compound & symmetry & case & theory & remark & result \\
\hline
Cu$_{2}$In$_{2}$S$_{3}$Se & C2 & F on the Se site & ML-HSE06 & further charges may be stable & transition level above valence band (+1/0) 1.1 eV \\
InGaAs$_{2}$(110)/Nb$_{6}$C$_{5}$ interface & - & - & ML-r²SCAN & - & interface energy 1.2 J/m² \\
InP(100)/WB$_{2}$ interface & - & - & ML-r2SCAN with HSE06 band edges & this method failed a lab check & electron barrier 0.3 eV \\
Ga$_{0.6875}$Al$_{0.3125}$As–AlSb$_{0.1875}$As$_{0.8125}$ heterointerface, (001) orientation, at the in-plane lattice constant of In$_{0.125}$Ga$_{0.875}$As & - & - & ML-HSE06 + SOC & this method failed a lab check & hole barrier from the first layer into the second 0.1 eV \\
KZnB3O6 & P-1 & Fe on K's site & ML-r2SCAN with HSE06 band edges & further charges may be stable & transition level above valence band (+1/0) 3.7 eV \\
cubic BeTe(110)/hexagonal Al$_{5}$C$_{3}$N(0001) & - & - & ML-r2SCAN+rVV10 with HSE06 band edges & - & valence offset (film less substrate) -0.4 eV \\
Ag$_{2}$CeS$_{3}$ & Cmmm & vacant Ce site & ML-DD-RSH-CAM & further charges may be stable & transition level above valence band (0/-1) 0.3 eV \\
amorphous Ti63Ba32K5 oxide & - & - & ML-r2SCAN+rVV10 & a learned potential made the glass & Young's modulus 70 GPa \\
Co$_{3}$N & Pmmm & neutral vacant N site, nitrogen chemical potential at its upper limit & ML-r²SCAN & - & formation energy 0.2 eV \\
Si(110)/VH$_{2}$ interface & - & - & ML-r²SCAN & - & interface energy 1.0 J/m² \\
AlN(0001)/ErBi interface & - & - & ML-r2SCAN with HSE06 band edges & this method failed a lab check; 4f levels left out & electron barrier 2.3 eV \\
Al$_{0.1875}$Ga$_{0.8125}$As$_{0.75}$Sb$_{0.25}$–Ge$_{0.21875}$Si$_{0.78125}$ heterointerface, (001) orientation, at the in-plane lattice constant of Zn$_{0.375}$Mg$_{0.625}$S & - & - & ML-HSE06 + SOC & this method failed a lab check & electron barrier from the first layer into the second -0.4 eV \\
Ru$_{2}$ScSi$_{7}$Y$_{5}$ & Cmmm & - & ML-r²SCAN & - & plasma frequency 2.4 eV \\
Bi$_{2}$Ca & Cmcm & (1 0 1) facet & ML-r2SCAN+rVV10 & - & surface energy 0.6 J/m² \\
amorphous Al60La31Sb9 oxide & - & - & ML-r²SCAN & a learned potential made the glass & formation energy -3.2 eV/atom \\
CaF$_{8}$Na$_{2}$Pa & I$\bar{4}$ & - & ML-r2SCAN+rVV10 & - & shear modulus 27 GPa \\